Learned estimates of DFT results for materials that may not exist (not first-principles results):

## tetragonal Ga2Te5 (digallium pentatelluride) (I4/m, #87), interstitial F atom (F_i), Δμ at the growth limit of lowest defect ΔHf
ML-r²SCAN+rVV10 with HSE06 band edges results
remark: further charges may be stable
defect formation energy at mid-gap: 0.98 eV

## orthorhombic Sr2BeHfS5 (Cmc21, #36), La substitutional on Sr (LaSr), Δμ at the growth limit of lowest defect ΔHf
ML-r²SCAN with HSE06 band edges results
remark: further charges may be stable
defect formation energy at mid-gap: -0.95 eV

## monoclinic Cu2CdSiTeSe3 (Cm, #8), F substitutional on Te (FTe), Δμ at the growth limit of lowest defect ΔHf
ML-r²SCAN with HSE06 band edges results
remark: further charges may be stable
defect formation energy at mid-gap: 1.44 eV

## rhombohedral HgCdSSe (R3m, #160), Li substitutional on Cd (LiCd), Δμ at the growth limit of lowest defect ΔHf
ML-r²SCAN+rVV10 with HSE06 band edges results
remark: further charges may be stable
defect formation energy at mid-gap: 0.40 eV

## tetragonal MgCd2ZnSe4 (I-4, #82), Sm substitutional on Cd (SmCd)
an ML model of the study of a defect (r²SCAN+rVV10, against HSE06's band edges, with one trapped carrier's self-interaction removed) results
remark: further charges may be stable
defect formation energy (DFE) with EF at the center of the band gap, under defect-favoring growth conditions: 0.80 eV

## rhombohedral La6TeO12 (R-3, #148), O vacancy (VO), Δμ at the growth limit of lowest defect ΔHf
ML-r²SCAN with HSE06 band edges results
remark: further charges may be stable
defect formation energy at mid-gap: 1.49 eV

## tetragonal La6Zn2O6Te2Se3 (I-4m2, #119), Sb substitutional on Se (SbSe)
an ML model of the study of a defect (r²SCAN, against HSE06's band edges) results
remark: further charges may be stable
defect formation energy (DFE) with EF at the center of the band gap, under defect-favoring growth conditions: 0.56 eV

## tetragonal Ag2CdSiSe4 (I-4, #82), Se vacancy (VSe), Δμ at the growth limit of lowest defect ΔHf
ML-r²SCAN with HSE06 band edges results
remark: further charges may be stable
defect formation energy at mid-gap: 1.76 eV